Surrogate-model predictions

Within ML-estimated HSE06, one Al atom in place of a host Y atom and one Sn atom in place of a host Y atom on neighbouring sites in cubic Y2O3 in Ia-3 (remark: shallow levels aren't counted) is found to have a E_C − ε(+2/+1) of 4.9 eV.